niobium nitride (100) contact to monolayer zirconium trisulfide by ML-r²SCAN+rVV10 with HSE06 band edges (remark: this method failed a lab check) => E_c − E_F at the interface 0.16 eV
Rb₄Ge₂Se₉(010) surface (C2/c) by ML-r²SCAN+rVV10 => ionization potential (IP) 4.39 eV
Al₃AgAs₂Te₂ (C2), Te-site O (O_Te), optimal growth conditions for forming the defect by ML-r²SCAN with HSE06 band edges (remark: further charges may be stable) => formation energy with the Fermi level at midgap 2.29 eV
amorphous AlTaSiOx (Al:Ta:Si = 54:33:13) by ML-r²SCAN (remark: a learned potential made the glass) => estimated E_g including tail states 3.84 eV